# Approximate values from a learned model for possibly hypothetical materials (not calculations)

We ran ML-hybrid DFT (HSE06) on tetragonal La3Se2S in I4/mmm and found that its predicted band gap Eg is 0.0 eV.
When HgBe7Te8 in P-42m is calculated with ML-GW (G₀W₀@r²SCAN), the predicted band gap Eg is 2.5 eV.